Estimates, from a fitted model

Columns: ML-estimated volume per atom [Å³]; ML-estimated enthalpy of formation [eV atom⁻¹]
Gd9U2NbBr6O19 = 17.12 -3.35
HU2O4F5 (Cmcm) = 15.07 -3.09
CsTh3Te4Cl2 = 32.9 -1.74
Th2SbC2 = 21.5 -0.73
Th2AsN2 (I4/mmm) = 20.4 -1.77
Na3U3Ge2O13 = 14.06 -2.80
UCCo = 13.50 -0.33
K6Ca3U3Si7O25 = 14.80 -3.17
MgP2H16Th5Cl2O9 = 12.42 -1.77
UMn4B8 = 8.98 -0.44
Na2U3Se2O14 (P-1) = 15.31 -2.47
HoThSn = 29.2 -0.68
NdTh5 = 33.6 -0.03
Gd3U2Al9Cu10 = 17.14 -0.38
CsTh2S6 = 27.4 -1.84
ThMgSbN = 21.8 -1.28